β-AlGa0.75In0.25O3/β-Al1.25In0.5Ga0.25O3 heterojunction on β-Al1.25In0.5Ga0.25O3(−201) by an ML model of a dielectric-dependent hybrid+SOC (remark: this method failed a lab check) -> hole barrier from the first layer into the second -0.1 eV
TiP/Si(111) metal-semiconductor junction, with interfacial Er by ML-r2SCAN with HSE06 band edges (remark: this method failed a lab check; 4f levels left out) -> electron barrier 0.3 eV
NiNaSi2O6 (C2/c) by ML-r2SCAN+U and HSE06 -> static dielectric constant 8
La2MgZnTe5 (Cmc21), F on Te's site by ML-HSE06 (remark: further charges may be stable) -> transition level above valence band (+1/0) 1.3 eV
W4Mn4La3Sr5O24 (P1) by ML-r2SCAN+U -> electron effective mass 4 electron masses
K2PtCl6 (Fm-3m), (110) surface, from the bulk band edges by ML-r2SCAN+rVV10 -> ionization energy 7.5 eV
Sm3NiScO7 (P63) by ML-r²SCAN (remark: 4f levels left out) -> estimated band gap 2.6 eV
Fddd TiSi2(001) on R-3m AgScO2(01-12) by ML-r2SCAN+rVV10 with HSE06 band edges (remark: this method failed a lab check) -> electron barrier 0.9 eV